Properties predicted by machine learning for materials that may not exist (not simulated directly).

| crystal | theory | remark | Young modulus [GPa] |
|---|---|---|---|
| amorphous W47K24Na21Sn8 oxide | ML-r²SCAN+rVV10 | a learned potential made the glass | 33 |
| amorphous SiB2.857N0.905 (mass density 2.446 g cm⁻³) | ML-r²SCAN+rVV10 | a learned potential made the glass | 220 |
| amorphous TaNO (atomic ratio Ta:N:O = 61:29:10, mass density 2.502 g cm⁻³) | ML-r²SCAN+rVV10 | a learned potential made the glass | 254 |
| amorphous Si44W22Zn20Ga14 oxide | ML-r²SCAN+rVV10 | a learned potential made the glass | 51 |
| amorphous SiB:H (13 at.% Si, 55 at.% B and 32 at.% H, mass density 1.552 g cm⁻³) | ML-r²SCAN+rVV10 | a learned potential made the glass | 64 |
| amorphous Si59S41 | ML-r²SCAN+rVV10 | a learned potential made the glass | 42 |
| amorphous Si–Al–Ca–B–O–N (25.1 at.% Si, 6.7 at.% Al, 3.9 at.% Ca, 3.5 at.% B, 43.8 at.% O and 17 at.% N) | ML-r²SCAN+rVV10 | a learned potential made the glass | 106 |
| amorphous Ge77Ag23 oxide | ML-r²SCAN+rVV10 | a learned potential made the glass | 56 |
| amorphous GeSbTe (atomic ratio Ge:Sb:Te = 57:8:35) | ML-r²SCAN+rVV10 | a learned potential made the glass | 39 |
| amorphous GeTeSe (atomic ratio Ge:Te:Se = 46:23:31) | ML-r²SCAN+rVV10 | a learned potential made the glass | 27 |
| amorphous Lu–Zr–O–N (23 at.% Lu, 18.1 at.% Zr, 35.3 at.% O and 23.6 at.% N) | ML-r²SCAN+rVV10 | a learned potential made the glass | 129 |
| amorphous Si–Sn–Hf–W–O (9 at.% Si, 8.4 at.% Sn, 6.8 at.% Hf, 6.8 at.% W and 68.9 at.% O) | ML-r²SCAN+rVV10 | a learned potential made the glass | 71 |